Neural-network predictions for real and hypothetical materials.

CuIn3P2Te2 (P-4m2, No. 115), point defect Ca(Cu) by ML-r2SCAN+rVV10 with HSE06 band edges (remark: further charges may be stable) → transition level above valence band (+1/0) 0.80 eV
ordered CdTe0.75Se0.25 (P-43m, No. 215), point defect Li(i) by ML-HSE06 (remark: further charges may be stable) → transition level above valence band (+1/0) 1.47 eV
Ag5RbTe3 (P42/mnm, No. 136), point defect Ni(Ag) by ML-r2SCAN+rVV10 with HSE06 band edges (remark: further charges may be stable) → transition level above valence band (+1/0) 0.15 eV
In4Pd3O12 (P1), interstitial Li by ML-DD-RSH-CAM (remark: further charges may be stable) → transition level above valence band (+1/0) 2.49 eV